B13H13AgKN2O3S (#2) by ML-r2SCAN+rVV10 => θ_Debye 309 K